aluminum arsenide [F-43m, #216], substitutional S on the As site by ML-HSE (remark: further charges may be stable) → (0/+1) thermodynamic transition level above the valence band edge 2.03 eV
CdGeN2 [Pna21], Ho on Cd's site by ML-HSE (remark: further charges may be stable; 4f levels left out) → (0/+1) thermodynamic transition level above the valence band edge 2.21 eV
beryllium oxide [P4_2/mnm, #136], O-site vacancy by ML-DD-RSH-CAM (remark: further charges may be stable) → (0/+1) thermodynamic transition level above the valence band edge 5.54 eV
Zn6ZrMg5S13 [P-1, #2], interstitial S by ML-HSE (remark: further charges may be stable) → (0/+1) thermodynamic transition level above the valence band edge 0.49 eV
CuGeAsS [R3m, #160], H in an interstitial position by ML-r²SCAN with HSE06 band edges (remark: further charges may be stable) → (0/+1) thermodynamic transition level above the valence band edge 0.35 eV
In2Ca3P4 [C2/c, #15], P on the Ca site by ML-HSE (remark: further charges may be stable) → (0/+1) thermodynamic transition level above the valence band edge 0.62 eV
In3GaP4 [P-43m], Sn on In's site by ML-HSE (remark: further charges may be stable) → (0/+1) thermodynamic transition level above the valence band edge 1.58 eV
thortveitite-type lutetium pyrosilicate, substitutional Zr on the Lu site by ML-r²SCAN with HSE06 band edges (remark: further charges may be stable) → (0/+1) thermodynamic transition level above the valence band edge 5.30 eV
SnAc2O4 [Pbam, #55], interstitial Sn by ML-HSE (remark: further charges may be stable) → (0/+1) thermodynamic transition level above the valence band edge 1.46 eV
SrGe2P2 [P4_2mc, #105], substitutional C on the P site by ML-DD-RSH-CAM (remark: further charges may be stable) → (0/+1) thermodynamic transition level above the valence band edge 0.01 eV
AlLu3O6 [Cmc2_1, #36], interstitial Lu by ML-DD-RSH-CAM (remark: further charges may be stable) → (0/+1) thermodynamic transition level above the valence band edge 6.61 eV
In2CaP2 [P6_3/mmc, #194], P on the Ca site by ML-r²SCAN with HSE06 band edges (remark: further charges may be stable) → (0/+1) thermodynamic transition level above the valence band edge 0.20 eV
Mg2BaGe2O7 [Cmcm, #63], Ba on the Mg site by ML-DD-RSH-CAM (remark: further charges may be stable) → (0/+1) thermodynamic transition level above the valence band edge 2.32 eV
Ni2Sb2O7 [Imma, #74], interstitial Ni by ML-HSE (remark: further charges may be stable) → (0/+1) thermodynamic transition level above the valence band edge 2.67 eV
Pt3Zr2Pb5O15 [Pmm2, #25], Pt-site vacancy by ML-r²SCAN with HSE06 band edges (remark: further charges may be stable) → (0/+1) thermodynamic transition level above the valence band edge 0.25 eV
Hg2VO3 [C2/m], O vacancy by ML-DD-RSH-CAM (remark: further charges may be stable) → (0/+1) thermodynamic transition level above the valence band edge 0.99 eV
VLuSe4 [I4_1/a, #88], substitutional Hf on the Lu site by ML-r²SCAN with HSE06 band edges (remark: further charges may be stable) → (0/+1) thermodynamic transition level above the valence band edge 0.83 eV
AuAgBa4O6 [Cmcm, #63], substitutional F on the O site by ML-r²SCAN with HSE06 band edges (remark: further charges may be stable) → (0/+1) thermodynamic transition level above the valence band edge 1.71 eV
Bi2AsS2 [C2/m], Te on S's site by ML-HSE (remark: further charges may be stable) → (0/+1) thermodynamic transition level above the valence band edge 0.01 eV
Ca6MoO8 [Fm-3m], Mo on Ca's site by ML-HSE (remark: further charges may be stable) → (0/+1) thermodynamic transition level above the valence band edge 1.96 eV
Na2S [Fm-3m], Cl on S's site by ML-r²SCAN with HSE06 band edges (remark: further charges may be stable) → (0/+1) thermodynamic transition level above the valence band edge 3.41 eV
lead carbonate [Pnma, #62], substitutional N on the O site by ML-HSE (remark: further charges may be stable) → (0/+1) thermodynamic transition level above the valence band edge 0.68 eV
BeCuAgGeS4 [I-4, #82], interstitial S by ML-r²SCAN+rVV10 with HSE06 band edges (remark: further charges may be stable) → (0/+1) thermodynamic transition level above the valence band edge 0.49 eV
Mg3Si2Sn2HgAs8 [I-4, #82], substitutional P on the Si site by ML-HSE (remark: further charges may be stable) → (0/+1) thermodynamic transition level above the valence band edge 1.35 eV